Machine-learning estimates, not calculations

ML-HSE06 run on hexagonal GaN, Cl on N's site next to F on N's site finished: pair binding energy for a Fermi level at the valence band's top = -1.49 eV
ML-r2SCAN run on θ-Al2O3, P in interstitial configuration carrying total charge +3 finished: activation energy for migration = 1.86 eV
ML-estimated HSE06 run on 2H-AlN, Si occupying one Al site next to the Sb_Al substitutional defect finished: binding energy when E_F lies at the conduction band's bottom = 1.31 eV
estimated r2SCAN run on hexagonal La2O3, Ga on O moving with a neighbouring V_O [-1] finished: activation energy for migration = 2.67 eV